Properties predicted by machine learning:

Within ML-DFT-r2SCAN, Cu2Al2O5 (P4_2/n) is found to have a birefringence δ of 0.134.

Within ML-r2SCAN and r2SCAN+rVV10, Ca2In2Te5 (P-3m1) is found to have a birefringence δ of 0.114.